Estimated by a model fitted to DFT

We ran estimated HSE06 on a Be_Ga substitution next to a H interstitial in crystalline InGaZnO4, with Ga and Zn ordered in rows and found that its binding energy (positive if they attract) (between neutral defects) is 3.16 eV.